According to ML-r2SCAN, Ca4Ru6Ni19 (211) (space group I23, no. 197) has a surface energy of 1.94 J/m2.
According to ML-r2SCAN, ScIn(AsO4)2 (112) (space group C2/m, no. 12) has an ionization energy of 7.79 eV.
At the ML-r2SCAN level, Sc4NaC2S (space group P-4m2, no. 115) shows a formation energy of -0.91 eV/atom.
According to ML-r2SCAN and r2SCAN+rVV10, LiZn2ScS4 (space group P-3m1, no. 164) has an electronic permittivity of 5.99.